Estimates for ideal, clean interfaces

{"formula": "cubic CoAl(110)/rhombohedral TlBiS2(0001) interface", "xc": "ML-predicted r2SCAN+rVV10", "remark": "this method failed a lab check: work of separation", "W_sep [J/m²]": 0.8}
{"formula": "Y(0001) on Pd-ended PdCoO2(0001) (delafossite structure)", "xc": "ML-predicted r2SCAN+rVV10", "remark": "this method has passed no lab check, and failed one on pairs that react", "W_sep [J/m²]": 5}
{"formula": "hexagonal Ru(10-10)/rhombohedral Bi(01-15) interface", "xc": "ML-predicted r2SCAN+rVV10", "W_sep [J/m²]": 2.6}
{"formula": "tetragonal ZrAl3(101)/rhombohedral Ti5Al2C3(0001) interface", "xc": "ML-predicted r2SCAN+rVV10", "W_sep [J/m²]": 3.5}
{"formula": "face-centered cubic Ag(100)/rock-salt CdO(100) interface", "xc": "ML-predicted r2SCAN+rVV10", "remark": "this method failed a lab check: work of separation", "W_sep [J/m²]": 1.2}
{"formula": "antifluorite Li2O(111)/perovskite GdScO3(110) interface", "xc": "ML-predicted r2SCAN+rVV10", "W_sep [J/m²]": 1.1}
{"formula": "tetragonal Mn2Au(110)/tetragonal NbPd3(112) interface", "xc": "ML-predicted r2SCAN+rVV10", "W_sep [J/m²]": 3.4}
{"formula": "orthorhombic MgTe2O5(110)/SiC(110) [F-43m] interface", "xc": "ML-predicted r2SCAN+rVV10", "W_sep [J/m²]": 1.7}
{"formula": "α-Ti3AlC2(0001)/foordite SnNb2O6(100) interface", "xc": "ML-predicted r2SCAN+rVV10", "remark": "this method failed a lab check: work of separation", "W_sep [J/m²]": 1.8}
{"formula": "C49 ZrSi2(010)/orthorhombic Ag3Sn(100) interface", "xc": "ML-predicted r2SCAN+rVV10", "W_sep [J/m²]": 2.1}
{"formula": "I41md NbAs(001) on P21212 Pd7Se4(100)", "xc": "ML-predicted r2SCAN+rVV10", "W_sep [J/m²]": 3.7}
{"formula": "Fd-3m ScNi2(110) on P42/nmc Nb4O5(100)", "xc": "ML-predicted r2SCAN+rVV10", "W_sep [J/m²]": 4.2}
{"formula": "rhombohedral Y2C(10-14)/cubic Laves phase YPt2(110) interface", "xc": "ML-predicted r2SCAN+rVV10", "W_sep [J/m²]": 3.2}
{"formula": "tetragonal Si3Ge(110) [diamond structure (100)]/cubic RuS2(100) interface", "xc": "ML-predicted r2SCAN+rVV10", "W_sep [J/m²]": 2.2}
{"formula": "NiSi2(111) with an Ir(111) overlayer", "xc": "ML-predicted r2SCAN+rVV10", "remark": "this method has passed no lab check, and failed one on pairs that react", "W_sep [J/m²]": 4.3}
{"formula": "V2O5(001) with a Pt(001) overlayer", "xc": "ML-predicted r2SCAN+rVV10", "remark": "this method failed a lab check: a work of adhesion's change between two substrates", "W_sep [J/m²]": 0.8}